Surrogate-model predictions

crystal  functional  remark  work of separation per unit area [J/m^2]
Fd-3m ZrMo2(111) on P63/mmc Co(0001)  surrogate r2SCAN+rVV10  -  4.74
Nb (110) [Im-3m]/Rh2O3 (001) [Pbcn] interface  surrogate r2SCAN+rVV10  this method failed a lab check: work of separation  5.12
FeSe2 (010) [Pnnm]/MgSiN2 (010) [Pna2_1] interface  surrogate r2SCAN+rVV10  -  0.56
Sr2Nb5O9 (001) [P4/mmm]/Cs2Se3 (010) [Cmc2_1] interface  surrogate r2SCAN+rVV10  this method failed a lab check: work of separation  0.79